Estimates from a network trained on simulations for real and hypothetical materials (not simulated directly)

Ag3Sb deposited on 3C-SiC(110) was studied in ML-r²SCAN with HSE06 band edges (remark: this method failed a lab check), where its electron barrier equals 0.60 eV.